These calculated values have been blurred a little, so none is exact

{"formula": "zinc-blende gallium arsenide", "case": "defect pair of a Be atom occupying a Ga lattice site and a Ga-on-As antisite defect", "xc": "approximate hybrid DFT (HSE06)", "binding energy (Be_Ga (q = -1) + Ga_As (q = -1) → (Be_Ga–Ga_As) (q = -2), energy cost of separating the pair) [eV]": -0.43}
{"formula": "hexagonal lanthanum oxide", "case": "defect pair of an Al atom occupying a La lattice site and a Hf atom occupying a La lattice site", "xc": "approximate hybrid DFT (HSE06)", "remark": "a level of Hf_La(0) may be missing", "binding energy (Al_La (q = -1) + Hf_La (q = 0) → (Al_La–Hf_La) (q = -1), energy cost of separating the pair) [eV]": 0.36}
{"formula": "ordered ferroelectric HZO", "case": "Znᵢ migration, q=+2", "xc": "approximate DFT (r2SCAN)", "migration energy along [1 0 0] [eV]": 1.71}
{"formula": "zinc-blende ZnSe", "sg": "F-43m", "case": "vacancy of Zn next to interstitial H", "xc": "approximate hybrid DFT (HSE06)", "binding energy (neutral defects, energy cost of separating the pair) [eV]": 3.38}